Estimates, from a fitted model

Each compound, then its ML-estimated Debye temperature θ_D [K]
K5Pb2Te6 129
PrIr2P2 302
Cd7P3 211
GeBi 165
Y2SeO2 415
TaSnO2 294
N2NiTi 646
Be13Y 1009